Machine-learning estimates, not calculations

{"formula": "LuPd(100) covered by Ti8C5(01-15)", "xc": "ML-predicted r2SCAN+rVV10", "work of separation [J/m²]": 2.96}